Estimates for ideal, clean interfaces

According to ML-r²SCAN+rVV10, MgTe(10-10) covered by Pt3Ge2(100) (remark: this method failed a lab check: work of separation) has an ideal work of separation (W_sep) of 1.31 J/m2.

At the ML-r²SCAN+rVV10 level, Fm-3m CdF2(110) on Pmc21 InGaN2(100) [wurtzite (11-20)] shows an ideal work of separation (W_sep) of 1.48 J/m2.

According to ML-r²SCAN+rVV10, R-3m RbLuO2(0001) on C2/c Nb2O5(100) has an ideal work of separation (W_sep) of 0.62 J/m2.

At the ML-r²SCAN+rVV10 level, SrMg2N2(10-11) covered by BaAgSb(10-10) shows an ideal work of separation (W_sep) of 0.56 J/m2.

According to ML-r²SCAN+rVV10, Pmc21 AlInN2(010) [wurtzite (10-10)] on I41/amd CaCrO4(110) has an ideal work of separation (W_sep) of 0.92 J/m2.

According to ML-r²SCAN+rVV10, Pm-3m YMg(100) on I41/amd In2S3(001) (remark: this method failed a lab check: work of separation) has an ideal work of separation (W_sep) of 3.24 J/m2.

At the ML-r²SCAN+rVV10 level, the CuAu(101)–B-terminated aluminium diboride-type HfB2(0001) interface (remark: this method has passed no lab check, and failed one on pairs that react) shows a separation work of 3.27 J/m2.

According to ML-r²SCAN+rVV10, V3Si(100) covered by TiB(001) has an ideal work of separation (W_sep) of 5.01 J/m2.

According to ML-r²SCAN+rVV10, BaPdS2(010) covered by tetragonal BaTiO3(110) has an ideal work of separation (W_sep) of 0.89 J/m2.

At the ML-r²SCAN+rVV10 level, Fm-3m Co(111) on P3121 GeO2(10-10) (remark: this method failed a lab check: work of separation) shows an ideal work of separation (W_sep) of 2.39 J/m2.

At the ML-r²SCAN+rVV10 level, Na3PaF8(110) covered by YbHg(100) (remark: this method failed a lab check: work of separation) shows an ideal work of separation (W_sep) of 1.08 J/m2.

At the ML-r²SCAN+rVV10 level, ZrNi3(10-10) covered by Cu3Sn(001) shows an ideal work of separation (W_sep) of 3.46 J/m2.